Estimates, from a fitted model

# ML-estimated thermal conductivity λ [W/(m K)]; ML-estimated bulk modulus [gigapascals]; ML-estimated formation enthalpy [eV atom⁻¹]; ML-estimated highest phonon frequency [cm^-1]; ML-estimated Debye temperature [K]
As2Fe2K0.21Sr0.79: 2.5 62 -0.57 278 270
CeCsTe2: 0.9 24.5 -1.7 143 140
EuF10K5Na2: 1.7 35.3 -3.2 412 310
LiY0.12Lu0.88F4: 4.0 86 -4.0 506 360
LuAgTe2: 1.0 45.4 -1.0 153 170
Ba5Cu4Gd8O21: 1.9 126 -3.0 659 370
Ge2Ru: 6.1 169 -0.27 311 440
Ag4BCo3O7S: 1.3 94 -1.1 1092 270